Estimates, from a fitted model

# ML-estimated band gap energy [electronvolts]; ML-estimated thermal conductivity [W/(cm K)]; ML-estimated elastic modulus [GPa]; ML-estimated highest optical phonon frequency [cm⁻¹]
titanium neodymium sulfide Ti₀.₃₆Nd₀.₆₄S₂: 1.20 0.0123 93 400
Ga₂SiGeS₆: 2.83 0.0163 48.6 569
Hg0.67Zn0.33Te: 0.34 0.0101 44.8 177
Sn₀.₈Ge₀.₂N: 1.48 0.114 162 729
Al₀.₆In₀.₄GaCuTe₃.₅: 1.15 0.0191 54 319
CaMgSO (P6₃mc): 4.82 0.062 107 542
Dy₀.₅Tb₁.₅ScNbO₇ (Fd3̄m): 3.75 0.0101 209 854
SrGd2Sc2O7 (I4/mmm): 5.52 0.0192 199 697